These calculated values have been blurred a little, so none is exact

## ordered Hf0.5Zr0.5O2 [Pc], Mg–Ga defect pair (Mg_Hf–Ga_Hf), atomically ordered alloy
approximate HSE results
remark: the host may rearrange around Ga_Hf–Mg_Hf(+1); the host may rearrange around Ga_Hf–Mg_Hf(0)
trap level E_t − E_v (+1/0): 0.71 eV

## zinc-blende Si0.5Ge0.5, Si vacancy defect, atomically ordered alloy
approximate HSE results
trap level E_t − E_v (−2/−3): 1.19 eV